ML estimates for materials that may not exist.

the Ni (111)/fluorite-type BaF2 (110) interface was studied in ML-r²SCAN+rVV10 with HSE06 band edges, where its φBn equals 3.72 eV.

the Ag (111)/GeO2 (100) (rutile type) interface was studied in ML-r²SCAN+rVV10 with HSE06 band edges, where its φBn equals -0.31 eV.

Within ML-r²SCAN+rVV10 with HSE06 band edges, W(110) on SrMoO4(001) (scheelite structure) is found to have a φBn of 0.84 eV.

CuPd(110) on CaWO4(001) (scheelite structure) was studied in ML-r²SCAN+rVV10 with HSE06 band edges, where its φBn equals 1.49 eV.

the Ir (001)/sinoite-type Si2N2O (010) interface was studied in ML-r²SCAN+rVV10 with HSE06 band edges, where its φBn equals 4.46 eV.

Within ML-r²SCAN+rVV10 with HSE06 band edges, the Rh (001)/SiC (11−20) (4H type) interface is found to have a φBn of 1.79 eV.

the Ir (001)/SiC (110) (zinc blende type) interface was studied in ML-r²SCAN+rVV10 with HSE06 band edges, where its φBn equals 0.91 eV.

the RuAl (110)/orthorhombic perovskite-type LaInO3 (100) interface was studied in ML-r²SCAN+rVV10 with HSE06 band edges, where its φBn equals 1.30 eV.

the Al3Sc (111)/olivine-type Mg2SiO4 (100) interface was studied in ML-r²SCAN+rVV10 with HSE06 band edges, where its φBn equals 2.78 eV.

V(110) on KTaO3(110) (cubic perovskite structure) was studied in ML-r²SCAN+rVV10 with HSE06 band edges, where its φBn equals -0.35 eV.

Within ML-r²SCAN+rVV10 with HSE06 band edges, the Au (001)/fluorite-type BaF2 (110) interface is found to have a φBn of 4.90 eV.

Within ML-r²SCAN+rVV10 with HSE06 band edges, the Ni (111)/scheelite-type PbWO4 (101) interface is found to have a φBn of 1.97 eV.

Within ML-r²SCAN+rVV10 with HSE06 band edges, the TiN (001)/X2 oxyorthosilicate-type Y2SiO5 (001) interface is found to have a φBn of 2.25 eV.

Within ML-r²SCAN+rVV10 with HSE06 band edges, the AgMg (110)/ZrO2 (210) (polar orthorhombic hafnia type) interface is found to have a φBn of 1.24 eV.

the Al (111)/scheelite-type PbWO4 (001) interface was studied in ML-r²SCAN+rVV10 with HSE06 band edges, where its φBn equals 0.95 eV.

the Ir (111)/ilmenite-type MgTiO3 (0001) interface was studied in ML-r²SCAN+rVV10 with HSE06 band edges, where its φBn equals 3.01 eV.

Co(0001) on ThO2(110) (fluorite structure) was studied in ML-r²SCAN+rVV10 with HSE06 band edges, where its φBn equals 2.95 eV.

Within ML-r²SCAN+rVV10 with HSE06 band edges, the Ni (001)/C (001) (diamond type) interface is found to have a φBn of 4.38 eV.

the Ir (111)/bixbyite-type Y2O3 (110) interface was studied in ML-r²SCAN+rVV10 with HSE06 band edges, where its φBn equals 2.86 eV.

Within ML-r²SCAN+rVV10 with HSE06 band edges, the W (110)/orthorhombic perovskite-type CaSnO3 (001) interface is found to have a φBn of 0.24 eV.

Within ML-r²SCAN+rVV10 with HSE06 band edges, the TiAl (101)/wurtzite-type AlN (10−10) interface is found to have a φBn of 2.65 eV.

the Co (0001)/In2O3 (110) (bixbyite type) interface was studied in ML-r²SCAN+rVV10 with HSE06 band edges, where its φBn equals -0.25 eV.

the Ni (111)/scheelite-type BaWO4 (101) interface was studied in ML-r²SCAN+rVV10 with HSE06 band edges, where its φBn equals 2.50 eV.

Rh(111) on TeO2(100) (paratellurite structure) was studied in ML-r²SCAN+rVV10 with HSE06 band edges, where its φBn equals 2.10 eV.